These calculated values have been blurred a little, so none is exact.

Estimated work of separation for a P42/mnm RuO2 (101)/Pnnm FeAs2 (010) junction (remark: this method failed a lab check: work of separation) (approximate r²SCAN+rVV10): 1.66 J/m².
What does approximate r²SCAN+rVV10 with HSE06 band edges give for the hole barrier from the lower sheet into the upper of MoSi2N4 on MoSSe (remark: this method failed a lab check: barrier for holes)? 0.7 eV.
For a system consisting of a LaGe contact to diamond (001) (remark: this method failed its lab check), the approximate r²SCAN with HSE06 band edges hole barrier is about 1.06 eV.
The energy relative to the main interface site (in place of Ge, in the first atomic layer of Si0.5Ge0.5) obtained with approximate r²SCAN for Be in place of Ge or Si at the interface of Si0.5Ge0.5 on Si(001) (1.69×10¹⁴ per cm²) (remark: the alloy is an ordered stand-in) is 0.3 eV.
With the approximate r²SCAN functional, the metastable transition level above valence band (+1/0) for S on O's site in monoclinic HfO2 (P21/c) works out to about 0.96 eV.
The transition level above valence band (-2/-3) that approximate HSE assigns to a germanium-site vacancy (V_Ge) in argutite (germanium oxide) (remark: v_Ge can rearrange into a lower defect) is 1.63 eV.
In the approximate r²SCAN description of the Au host with Br solute at T = 600 K, the segregation energy at the deepest site is about -0.76 eV.
For Pt migration by the vacancy mechanism in Ni (Fm-3m, fcc, on Ni's site, paired with a vacancy of Ni), approximate r²SCAN gives the top of the highest hop in which the guest moves as about 1.4 eV.
